Machine-learning estimates, not calculations

ML-predicted r2SCAN+rVV10 run on cubic AlP(100) grown on cubic MgSe(100) finished: interface separation energy = 1.2 J m⁻²
ML-predicted r2SCAN+rVV10 run on Zr(0001)/C-terminated tungsten carbide-structured WC(0001) (remark: this method has passed no lab check, and failed one on pairs that react) finished: work of interfacial separation per unit area = 7.7 J m⁻²
ML-predicted r2SCAN+rVV10 run on orthorhombic Fe3Al2Si4(010) grown on cubic ThN(110) finished: interface separation energy = 2.8 J m⁻²
ML-predicted r2SCAN+rVV10 run on fcc Pd(110) grown on hexagonal Ru(10-11) finished: interface separation energy = 4.2 J m⁻²